Interstitial selenium (Seᵢ) diffusion in HgSe [Fm3̄m] (path: the easiest) was studied in ML-r2SCAN+rVV10 on a learned potential's paths, where its migration barrier equals 0.21 eV.
La₅Sc₄Ag₄ [I4/m] was studied in ML-r2SCAN, where its predicted band gap equals 0.00 eV.
Within ML-HSE06, Ba₃Yb₃Se₂O₆F₈ [C2/c] is found to have a predicted band gap of 0.51 eV.
Within ML-r2SCAN+rVV10, BaYLuIn₃Cu [P1] is found to have a shear modulus of 28.0 GPa.